Estimated by a model fitted to DFT

Calculations on the nearest-neighbour pair of one C atom in place of a host Ge atom and Al occupying one Ge site in rutile GeO2 in P42/mnm with surrogate HSE06 yield a binding energy (positive if they attract) (Al_Ge(0) + C_Ge(+1) → Al_Ge–C_Ge(+1)) of 0.75 eV.
Calculations on the Ge-on-C substitution and As on the Si sublattice on neighbouring sites in 4H-SiC with ML-predicted HSE06 yield a defect-pair binding energy for As_Si(+1) + Ge_C(0) → As_Si–Ge_C(+1) of 0.26 eV.
With estimated r2SCAN, we obtain for substitutional Ca on the N sublattice diffusing with a N vacancy in TaN (WC-type) a migration barrier of 4.69 eV.
With surrogate HSE06, we obtain for a single Na atom replacing Zn and a single F interstitial side by side in sphalerite ZnSe (remark: shallow levels aren't counted) a transition level above valence band (-1/-2) of 0.79 eV.
With estimated HSE06, we obtain for potassium substituting for zinc paired with interstitial oxygen in zincite (ZnO) an association energy for K_Zn(-1) + O_i(+2) → K_Zn–O_i(+1) of 1.87 eV.
With ML-predicted HSE06, we obtain for Be on Zr's site next to In on Zr's site in monoclinic ZrO2 a binding energy (positive if they attract) (Be_Zr(-2) + In_Zr(-1) → Be_Zr–In_Zr(-3)) of -0.1 eV.
With surrogate r2SCAN, we obtain for Sb interstitial in charge state -1 in rhombohedral LiTaO3 a kinetic barrier to long-range diffusion of 0.69 eV.
With ML-HSE06, we obtain for a complex of a F atom occupying an O site and substitutional Na on the Be sublattice in wurtzite BeO in P63mc a binding energy for E_F pinned at mid-gap of 1.65 eV.